# A fitted model's guesses for possibly hypothetical materials (not calculations)

Task: estimate the ML-DFT-r2SCAN result for Zr₂Sc₇Sb₂CN₃ (Immm, no. 71).
Answer: intraband plasma frequency 3.00 eV

Task: estimate the ML-DFT-r2SCAN result for one yttrium and one tin atom with their lattice sites swapped in Y₃Co₂Sn₄ intermetallic (Aem2, no. 39) (charge: 0).
Answer: swap energy ΔE_swap for two nearby atoms 2.06 eV

Q: What does ML-r2SCAN+rVV10 give for amorphous B₀.₀₅Te₀.₃₉Se₀.₅₆ (remark: a learned potential made the glass)?
A: The elastic modulus (E) is 16.0 GPa.

Q: What does ML-DFT-r2SCAN give for La3RhAuO (P21/m)?
A: The ΔE_f is -1.54 eV per atom.

Task: estimate the ML-r2SCAN+rVV10 result for a Pt₃Sn (111) contact to monolayer MoSi₂N₄.
Answer: work per unit area to rigidly separate the interface 0.47 J/m2

Q: What does ML-DFT-r2SCAN give for one ruthenium and one indium atom with their lattice sites swapped in YScRuIn intermetallic (P4mm, no. 99) (charge: 0)?
A: The swap energy ΔE_swap for two nearby atoms is 1.63 eV.

Task: estimate the ML-DFT-r2SCAN result for amorphous Si₀.₅₂Ta₀.₂₅La₀.₂Al₀.₀₃O₂.₀₁ (remark: a learned potential made the glass).
Answer: formation energy E_f -3.10 eV per atom

Q: What does ML-RPBE give for the (100) surface of Ti5Si2 (C2/c)?
A: The RPBE ΔE_ads(*H) is -1.02 eV.

Task: estimate the ML-DFT-r2SCAN result for a (001)-oriented surface of Ti₁₀Ga₄CoCuPt₄ (I4mm, no. 107).
Answer: E_surf 1.85 J/m2

Q: What does ML-r2SCAN+rVV10 give for one titanium and one zinc atom with their lattice sites swapped in Sr₂Zn₂Ti₂O (strontium zinc titanium oxide) (P6₃/mmc, no. 194) (charge: 0)?
A: The swap energy ΔE_swap for two nearby atoms is 2.12 eV.

Task: estimate the ML-DFT-r2SCAN result for La₇Si₃SbAs₁₀ (C2/c, no. 15).
Answer: B_0 66 GPa

Task: estimate the ML-DFT-r2SCAN result for Nb2Fe3Sn (P63/mmc).
Answer: intraband plasma frequency 1.98 eV